ML estimates for materials that may not exist (not first-principles results):

Task: estimate the ML-r²SCAN+rVV10 result for PaHTe2 (R3m, no. 160).
Answer: estimated least direct gap with spin-orbit coupling 1.00 eV

Q: What does ML-r²SCAN+rVV10 give for Cd3AsI2Br (Pm, no. 6)?
A: The estimated least direct gap with spin-orbit coupling is 1.26 eV.

Task: estimate the ML-DFT-HSE06 result for PdGa5Se8 (P-42m, no. 111).
Answer: estimated least direct gap with spin-orbit coupling 0.63 eV

Task: estimate the ML-r²SCAN+rVV10 result for platinum tribromide (C2/c, no. 15).
Answer: estimated least direct gap with spin-orbit coupling 0.82 eV

Q: What does ML-DFT-r2SCAN give for BaSr2Hf2O7 (I4/mmm, no. 139)?
A: The estimated least direct gap with spin-orbit coupling is 4.40 eV.

Task: estimate the ML-DFT-HSE06 result for Sr2SnSe4 (P2_1/c, no. 14).
Answer: estimated least direct gap with spin-orbit coupling 2.07 eV

Task: estimate the ML-GW (G₀W₀@r²SCAN) result for B16BiAs8P7 (I-4, no. 82).
Answer: estimated least direct gap with spin-orbit coupling 2.17 eV

Task: estimate the ML-DFT-HSE06 result for LiMn3O6 (I4_1/amd, no. 141).
Answer: estimated least direct gap with spin-orbit coupling 2.60 eV

Q: What does ML-DFT-HSE06 give for Mg3BeAg6Sb2S12 (Pm)?
A: The estimated least direct gap with spin-orbit coupling is 1.43 eV.

Task: estimate the ML-r²SCAN+rVV10 result for K2TiS4 (P-1, no. 2).
Answer: estimated least direct gap with spin-orbit coupling 1.56 eV

Q: What does ML-r²SCAN+rVV10 give for PbLaO2(CO3) (Cm, no. 8)?
A: The estimated least direct gap with spin-orbit coupling is 1.89 eV.

Q: What does ML-DFT-r2SCAN give for Ba3In2WO9 (P-3m1, no. 164)?
A: The estimated least direct gap with spin-orbit coupling is 2.90 eV.

Task: estimate the ML-r²SCAN+rVV10 result for FrRbBr2Cl (I4/mmm).
Answer: estimated least direct gap with spin-orbit coupling 2.15 eV

Q: What does ML-DFT-HSE06 give for Ba2Gd4Nb2Se9S2 (Pnma)?
A: The estimated least direct gap with spin-orbit coupling is 1.14 eV.

Q: What does ML-DFT-HSE06 give for CsYMgO3 (Cmcm, no. 63)?
A: The estimated least direct gap with spin-orbit coupling is 5.24 eV.

Q: What does ML-GW (G₀W₀@r²SCAN) give for Cs2Be3Si3Ag6S13 (P2_1/c, no. 14)?
A: The estimated least direct gap with spin-orbit coupling is 3.65 eV.